Estimated by a model fitted to DFT

{"compound": "tetragonal InGaAs₂ (112) [zincblende (110)] on top of cubic RbH (110)", "method": "ML-estimated r2SCAN+rVV10", "interface separation energy [J/m^2]": 1.12}
{"compound": "orthorhombic ScAlN₂ (010) [wurtzite (10-10)] on top of trigonal La₂O₃ (0001)", "method": "ML-estimated r2SCAN+rVV10", "interface separation energy [J/m^2]": 1.65}
{"compound": "cubic LaCd (110) on top of fluorite-type RaF₂ (111)", "method": "ML-estimated r2SCAN+rVV10", "remark": "this method failed a lab check: work of separation", "interface separation energy [J/m^2]": 0.78}
{"compound": "orthorhombic PtO₂ (010) on top of trigonal CaI₂ (0001)", "method": "ML-estimated r2SCAN+rVV10", "interface separation energy [J/m^2]": 0.25}
{"compound": "pyrite-type PdAs₂ (100) on top of cubic Fe (100)", "method": "ML-estimated r2SCAN+rVV10", "interface separation energy [J/m^2]": 2.76}
{"compound": "tetragonal Cr₅B₃ (001) on top of orthorhombic Pd₃Te₂ (010)", "method": "ML-estimated r2SCAN+rVV10", "interface separation energy [J/m^2]": 3.94}
{"compound": "P4/nmm BaHfN2(001) on Fm-3m NaBr(100)", "method": "ML-estimated r2SCAN+rVV10", "interface separation energy [J/m^2]": 0.65}
{"compound": "tetragonal TaP (001) on top of TiAl3-type NbGa₃ (112)", "method": "ML-estimated r2SCAN+rVV10", "interface separation energy [J/m^2]": 4.46}